Crystal & Space group & Theory & Hole mass [m_0] \\
\hline
rhombohedral La$_{2}$(CN$_{2}$)$_{3}$ & R$\bar{3}$c, rhombohedral & ML-DFT-r2SCAN & 3.4 \\
monoclinic KTl$_{2}$CrCl$_{6}$ & P2$_{1}$/c, monoclinic & ML-r2SCAN+U+rVV10 & 3.5 \\
triclinic S$_{12}$F$_{15}$Cl$_{3}$ & P$\bar{1}$, triclinic & ML-r2SCAN+rVV10 & 4.6 \\
orthorhombic Zr$_{3}$MoN$_{6}$ & Cmc2$_{1}$, orthorhombic & ML-r2SCAN+rVV10 & 1.44 \\
BeAl2C2 & P63/mmc & ML-DFT-r2SCAN & 0.72 \\
triclinic C$_{26}$H$_{26}$Cs$_{2}$N$_{8}$O$_{8}$ & P$\bar{1}$, triclinic & ML-r2SCAN+rVV10 & 13.2 \\
CaBi2O4 & C2/c & ML-DFT-r2SCAN & 3.8 \\
monoclinic Rb$_{3}$Ca$_{2}$PaS$_{6}$ & C2/m, monoclinic & ML-r2SCAN+rVV10 & 2.93 \\
Na2Au(BrO3)5 & P2/c & ML-DFT-r2SCAN & 10.6 \\
triclinic Be$_{2}$InPN$_{4}$ & P1, triclinic & ML-r2SCAN+rVV10 & 1.16 \\
tetragonal ordered Cs$_{0.5}$Rb$_{0.5}$Au$_{2}$P & I$\bar{4}$m2, tetragonal & ML-r2SCAN+rVV10 & 0.58 \\
rhombohedral Tl$_{6}$MoO$_{6}$ & R$\bar{3}$, rhombohedral & ML-DFT-r2SCAN & 1.52 \\